HgMgOS (Pca2_1), neutral Mg vacancy, Mg-rich | ML-r2SCAN meta-GGA | formation energy E_f: 7.01 eV